Compound & Functional & Density [g/cm³] \\
\hline
amorphous SiTiYOxNy (Si:Ti:Y = 70:17:13, O:N = 80:20) & an ML model of a learned potential & 3.00 \\
amorphous Ga0.37Ge0.24Te0.39 & an ML model of a learned potential & 5.08 \\